According to ML-r²SCAN, intermetallic Li<sub>2</sub>ThAu<sub>4</sub> (I4/mmm) has an unscreened plasma frequency of 4.41 eV. At the ML-r²SCAN level, In5Si2Sn (P-1) shows an unscreened plasma frequency of 5.83 eV. At the ML-r²SCAN level, intermetallic RhCu<sub>2</sub>Au (I4/mmm) shows an unscreened plasma frequency of 4.80 eV. At the ML-r²SCAN level, intermetallic La<sub>2</sub>Pd<sub>15</sub>Ag<sub>2</sub> (R-3m) shows an unscreened plasma frequency of 2.90 eV. At the ML-r²SCAN level, intermetallic NiV<sub>5</sub>Bi<sub>2</sub> (Pbam) shows an unscreened plasma frequency of 1.61 eV. According to ML-r²SCAN, Sc2ZrIr4P4 (Pm) has an unscreened plasma frequency of 2.40 eV. At the ML-r²SCAN level, Ta<sub>3</sub>Sc<sub>2</sub>N (tantalum scandium nitride) (P4<sub>1</sub>32) shows an unscreened plasma frequency of 1.70 eV. At the ML-r²SCAN level, intermetallic Sr<sub>3</sub>PdIn<sub>2</sub>Al<sub>3</sub> (P-62m) shows an unscreened plasma frequency of 3.77 eV. At the ML-r²SCAN level, intermetallic La<sub>2</sub>YNi (Pnma) shows an unscreened plasma frequency of 1.74 eV. At the ML-r²SCAN level, intermetallic ScMgNb<sub>2</sub>Al<sub>2</sub> (R32) shows an unscreened plasma frequency of 3.15 eV. According to ML-r2SCAN+rVV10, Bi<sub>2</sub>FeTe<sub>5</sub> (bismuth iron telluride) (P2/m) has an unscreened plasma frequency of 1.69 eV. According to ML-r²SCAN, BaIrSn2Ge (I4mm) has an unscreened plasma frequency of 3.73 eV. According to ML-r²SCAN, LaTaAl5 (P4/mmm) has an unscreened plasma frequency of 4.27 eV. At the ML-r²SCAN level, Tb8SiTe3Ru4 (Cmce) shows an unscreened plasma frequency of 1.95 eV. According to ML-r²SCAN, intermetallic Y<sub>10</sub>ScZnGa<sub>4</sub> (C2/m) has an unscreened plasma frequency of 1.41 eV. At the ML model of the bands' velocities (r2SCAN, with PBEsol's spin-orbit correction) level, Mg3Nb4Al9Fe2Au3 (I-4m2) shows a Drude plasma frequency calculated with r2SCAN of 1.95 eV. According to ML-r²SCAN, NbSi2P4 (P63/mmc) has an unscreened plasma frequency of 2.45 eV. At the ML-r²SCAN level, intermetallic Hf<sub>3</sub>Mn<sub>2</sub>Pd (P4/mmm) shows an unscreened plasma frequency of 3.54 eV. At the ML-r²SCAN level, intermetallic Ti<sub>3</sub>Ni<sub>2</sub>Zn (P-3m1) shows an unscreened plasma frequency of 2.55 eV. According to ML-r²SCAN, Sc<sub>3</sub>PtGe<sub>3</sub> (scandium platinum germanide) (C2/m) has an unscreened plasma frequency of 2.50 eV. According to ML-r²SCAN, Ta<sub>14</sub>AuS<sub>2</sub> (tantalum gold sulfide) (I4/mmm) has an unscreened plasma frequency of 3.41 eV. At the ML-r2SCAN+rVV10 level, intermetallic Ba<sub>3</sub>Al<sub>2</sub>Bi<sub>4</sub> (C2/m) shows an unscreened plasma frequency of 1.10 eV. According to ML-r²SCAN, SrPd<sub>2</sub>AsP (I4mm) has an unscreened plasma frequency of 4.71 eV. At the ML-r²SCAN level, Y<sub>2</sub>Al<sub>3</sub>Ge (yttrium aluminum germanide) (R-3m) shows an unscreened plasma frequency of 4.05 eV. At the ML-r²SCAN level, intermetallic Nb<sub>6</sub>MnPd (Pm-3) shows an unscreened plasma frequency of 3.01 eV. At the ML-r²SCAN level, La3Ni8Zn3 (Immm) shows an unscreened plasma frequency of 2.73 eV. According to ML-r²SCAN, ZnGe<sub>6</sub> (zinc germanide) (P4/mmm) has an unscreened plasma frequency of 4.78 eV. At the ML-r2SCAN+rVV10 level, In<sub>4</sub>Sb<sub>2</sub>As (R-3m) shows an unscreened plasma frequency of 4.75 eV. At the ML-r²SCAN level, CaMgAuGa (Cmc21) shows an unscreened plasma frequency of 4.43 eV. According to ML-r²SCAN, Mg<sub>2</sub>Pd<sub>4</sub>CuSb (magnesium palladium copper antimonide) (R-3m) has an unscreened plasma frequency of 5.61 eV. At the ML-r²SCAN level, Ti2RhIr (Cmcm) shows an unscreened plasma frequency of 3.20 eV. At the ML-r²SCAN level, intermetallic VRh<sub>4</sub>NiGa<sub>2</sub> (P4<sub>1</sub>22) shows an unscreened plasma frequency of 1.95 eV.